NaPbBiSe3 [Imm2] by ML-r2SCAN+rVV10 -> bulk modulus B 44 GPa